Surrogate-model predictions

Compound & Method & Remark & Work of separation [J/m²] \\
\hline
Pm-3m ScAl3(110) on P-4m2 AlInP2(112) [zincblende (110)] & estimated r²SCAN+rVV10 & this method failed a lab check: work of separation & 1.8 \\
WP2(010) [Cmc21] deposited on GeF2(101) [P212121] & estimated r²SCAN+rVV10 & this method failed a lab check: work of separation & 0.4 \\
P63/mmc Zr(0001) on C2/c Ta2O5(100) & estimated r²SCAN+rVV10 & this method failed a lab check: work of separation & 3.2 \\
RuAl(110) [Pm-3m] deposited on BaS3(100) [P-421m] & estimated r²SCAN+rVV10 & this method failed a lab check: work of separation & 2.3 \\
Al(110) [Fm-3m] deposited on ScSe(100) [Fm-3m] & estimated r²SCAN+rVV10 & - & 1.1 \\
CaAg(111) [Cmcm] deposited on Th3P4(110) [I-43d] & estimated r²SCAN+rVV10 & this method failed a lab check: work of separation & 1.5 \\
I4/mcm Ta5Si3(110) on P6/mmm FeSn(10-10) & estimated r²SCAN+rVV10 & - & 3.6 \\
Hf3Si2(100) [P4/mbm] deposited on Mo(110) [Im-3m] & estimated r²SCAN+rVV10 & - & 4.2 \\
La(001)/BaWO4(001) interface & estimated r²SCAN+rVV10 & this method failed a lab check: a work of adhesion's change between two substrates & 0.9 \\
Cu3Al(001) [Pmmn] deposited on ZnF2(110) [P42/mnm] & estimated r²SCAN+rVV10 & this method failed a lab check: work of separation & 0.7 \\
Fe3Al2Si4(010) [Cmcm] deposited on HfO2(100) [P42/nmc] & estimated r²SCAN+rVV10 & this method failed a lab check: work of separation & 2.6 \\
Pm-3m SrTl(111) on R-3m Al4C3(0001) & estimated r²SCAN+rVV10 & this method failed a lab check: work of separation & 1 \\
P-31m Ta2N(11-2-1) on P63/mmc InSe(0001) & estimated r²SCAN+rVV10 & this method failed a lab check: work of separation & 1.6 \\
Cmcm BaCu4S3(011) on R-3m KHoS2(10-14) & estimated r²SCAN+rVV10 & - & 0.9 \\
ScSe(100) [Fm-3m] deposited on CaMgC2O6(10-14) [R-3] & estimated r²SCAN+rVV10 & this method failed a lab check: work of separation & 0.7 \\
K(100) [Im-3m] deposited on Ti2O(01-11) [P-3m1] & estimated r²SCAN+rVV10 & - & 0.6 \\
InGa3N4(010) [Cm] [wurtzite (11-20)] deposited on InVO4(011) [Cmcm] & estimated r²SCAN+rVV10 & - & 1.3 \\
Ba2ZnSb2(011) [Ibam] deposited on TiO2(110) [P42/mnm] & estimated r²SCAN+rVV10 & - & 0.9 \\
SrZnF4(101) [I41/a] deposited on LaNbO4(110) [C2/c] & estimated r²SCAN+rVV10 & - & 1.6 \\
Al(100) [Fm-3m] deposited on FeP2(101) [Pnnm] & estimated r²SCAN+rVV10 & this method failed a lab check: work of separation & 2.7 \\
NbIr(110) [P4/mmm] deposited on MgAl2C2(10-11) [P-3m1] & estimated r²SCAN+rVV10 & this method failed a lab check: work of separation & 2.8 \\
R-3m Pt2Te3(0001) on P63/mmc Mg(0001) & estimated r²SCAN+rVV10 & - & 0.8 \\
TiW(110) [Fd-3m] [bcc (110)] deposited on InTaO4(110) [P2/c] & estimated r²SCAN+rVV10 & this method failed a lab check: work of separation & 2.6 \\
I4/mmm Cs2HgO2(001) on Fm-3m BaO(100) & estimated r²SCAN+rVV10 & - & 0.2 \\